Estimated by a model fitted to DFT

Mo (110) [Im-3m]/FeAs2 (001) [Pnnm] / surrogate r²SCAN+rVV10 (remark: this method failed a lab check: work of separation) / work of separation (WoS): 3.74 J m-2
CaSnO3 (010) [Pnma]/SrTiO3 (100) [Pm-3m] / surrogate r²SCAN+rVV10 / work of separation (WoS): 3 J m-2
AuSn (0001) [P6_3/mmc]/LaNi2 (100) [Fd-3m] / surrogate r²SCAN+rVV10 / work of separation (WoS): 3.01 J m-2
ZrB2 (0001) [P6/mmm]/SrTiN2 (001) [P4/nmm] / surrogate r²SCAN+rVV10 (remark: this method failed a lab check: work of separation) / work of separation (WoS): 1.3 J m-2
R-3c AlF3(0001) on P3121 Se(10-10) / surrogate r²SCAN+rVV10 / work of separation (WoS): 0.2 J m-2
Im-3m Mo(110) on Fm-3m BaF2(110) / surrogate r²SCAN+rVV10 (remark: this method failed a lab check: work of separation) / work of separation (WoS): 0.63 J m-2
BaSnO3 (100) [Pm-3m]/BaS3 (100) [P-42_1m] / surrogate r²SCAN+rVV10 / work of separation (WoS): 1.08 J m-2
Si (111) [Fd-3m]/K2O (111) [Fm-3m] / surrogate r²SCAN+rVV10 / work of separation (WoS): 0.54 J m-2
NiTe2 (0001) [P-3m1]/KErS2 (0001) [R-3m] / surrogate r²SCAN+rVV10 (remark: this method failed a lab check: work of separation) / work of separation (WoS): 0.33 J m-2
P4/mcc NbTe4(111) on Fd-3m HfW2(111) / surrogate r²SCAN+rVV10 / work of separation (WoS): 3.29 J m-2
TiSi2 (111) [Fddd]/SrZrN2 (10-14) [R-3m] / surrogate r²SCAN+rVV10 (remark: this method failed a lab check: work of separation) / work of separation (WoS): 1.25 J m-2
YB6 (111) [Pm-3m]/Na (110) [Im-3m] / surrogate r²SCAN+rVV10 / work of separation (WoS): 0.84 J m-2
Cr (110) [Im-3m]/Ge3N4 (10-10) [P31c] / surrogate r²SCAN+rVV10 (remark: this method failed a lab check: work of separation) / work of separation (WoS): 4.01 J m-2
C2/m Ni3Sn4(001) on Fm-3m HfN(100) / surrogate r²SCAN+rVV10 / work of separation (WoS): 2.06 J m-2
HfW2 (100) [Fd-3m]/ZnTiO3 (10-14) [R-3] / surrogate r²SCAN+rVV10 (remark: this method failed a lab check: work of separation) / work of separation (WoS): 2.84 J m-2
Im-3m Ir3Ge7(100) on Fd-3m NdMg2(100) / surrogate r²SCAN+rVV10 / work of separation (WoS): 2.75 J m-2
V5Si3 (110) [I4/mcm]/Fe (110) [Im-3m] / surrogate r²SCAN+rVV10 / work of separation (WoS): 5.29 J m-2
ZrW2 (110) [Fd-3m]/LiRhO2 (0001) [R-3m] / surrogate r²SCAN+rVV10 (remark: this method failed a lab check: work of separation) / work of separation (WoS): 1.86 J m-2
ScNiBi (100) [F-43m]/BaZrO3 (100) [Pm-3m] / surrogate r²SCAN+rVV10 / work of separation (WoS): 1.62 J m-2
CuI (111)B [F-43m]/CaZn2As2 (0001) [P-3m1] / surrogate r²SCAN+rVV10 / work of separation (WoS): 0.53 J m-2
Bi (01-12) [R-3m]/Bi2Al4O9 (010) [Pbam] / surrogate r²SCAN+rVV10 (remark: this method failed a lab check: work of separation) / work of separation (WoS): 0.25 J m-2
Cr (110) [Im-3m]/In (101) [I4/mmm] / surrogate r²SCAN+rVV10 / work of separation (WoS): 2.37 J m-2
GaN (0001)A [P6_3mc]/BP (111)B [F-43m] / surrogate r²SCAN+rVV10 / work of separation (WoS): 4.4 J m-2
Pd2B (010) [Pnnm]/Cu3Sn (100) [Pmmn] / surrogate r²SCAN+rVV10 / work of separation (WoS): 2.36 J m-2